# Output of a DFT surrogate for known or invented materials (not calculations)

With ML-DFT-r2SCAN, we obtain for orthorhombic S<sub>4</sub>Sc<sub>2</sub>Sr(100) [Pnma, No. 62] a valence band maximum below the vacuum level of 4.9 eV.